Estimated by a model fitted to DFT

At the estimated r2SCAN+rVV10 level, the Pm$\bar{3}$m MgPd (100)/Fm$\bar{3}$m TbAs (100) interface shows a work of interfacial separation of 1.95 J/m^2.